Estimates, from a fitted model

Columns: ML-estimated static dielectric constant; ML-estimated Debye temperature θ_D [K]; ML-estimated ΔH_f [eV/atom]
Mg₃.₈₄Mn₀.₁₆Nb₂O₉ 13, 600, -3.04
Sr3LaV3O12 11, 380, -3.08
LiMg₀.₉₂Co₀.₀₈TaO₄ 14, 510, -2.94
PtFeTbS₅ 17, 270, -1.04
NiSr4Nb4O15 26, 460, -3.02
NbLaSr₂O₆ 33, 400, -3.34
ZnCsAsO₄ 7.0, 250, -1.88
NiSr₂Ge₂O₇ 9, 400, -2.40
Ca₀.₃₃Sr₀.₆₇MnO₃ 39, 550, -2.56
La2SnO2S3 19, 300, -2.38
TiSr₂Ge₂O₈ 21, 360, -2.77
Rb₂ClF₅ 6.1, 190, -1.84
PbTi₀.₉Hf₀.₁O₃ 120, 310, -2.54
SrTiIrF9 6.5, 270, -3.01
BaBiS2I 24, 170, -1.27
AlPrCaCO₆ 13, 520, -3.10